Machine-learning estimates, not calculations

A nearest-neighbor C_i–Li_i pair in cubic ZnS was studied in ML-HSE06 hybrid DFT, where its binding energy of the complex (energy cost of separating the pair) for neutral pair from neutral constituents equals 2.08 eV.